Estimates, from a fitted model

# ML-estimated lattice constant a [Å]
ErAgAs2 [P4/nmm] | 3.97
Tb2Ti2S7 [Fd-3m] | 10.3
NbV0.015In0.035S2 [P63/mmc] | 3.60
HoGe6Pt6 [I4/mmm] | 6.8
filled skutterudite Ca(FeAs3)4 | 8.3
Zn0.9476Co0.0524S [P63mc] | 3.91
LaAg0.5Au0.5Sb2 [P4/nmm] | 4.43
Lu2SiB2Ir5 [P4/mbm] | 9.0